Properties predicted by machine learning for real and hypothetical materials (not calculations)

Calculations on the (111) surface of SrMo2O6 (space group Fm-3m) with ML-DFT (PBEsol) yield a work function of 4.17 eV.